Estimates, from a fitted model

# ML-estimated lattice parameter [Angstrom]
CdNbLiO4 (P4_322, no. 95) = 6.4
Ca0.2Sr0.8Co1.96As2 (I4/mmm, no. 139) = 3.98
Ba2CdSi2O7 (P-421m) = 8.4
AuZnLi2 (F-43m, no. 216) = 6.08
InMn3O6F3 (P6_3, no. 173) = 7.5
Mo0.768Ti0.032B1.86C0.14 (P6/mmm, no. 191) = 3.06
Re3Cu4MnSr8O24 (Pm-3m, no. 221) = 4.95
MnRhNiSe (F-43m, no. 216) = 5.68
Nb2S5 (P42/nmc) = 6.11
Fe2HfGe2 (I4/mmm, no. 139) = 4.06
GdAgSn (P-62m) = 5.86
Ga2Sr3Ge3O12 (Ia-3d, no. 230) = 12.0
LuSn2I5 (I4/mcm) = 8.8
HfNi0.8Ir0.2Al (F-43m) = 7.7
Al0.97Rh0.03Si2 (P31m, no. 157) = 6.4
MnGdAl4Ge2 (R-3m, no. 166) = 4.10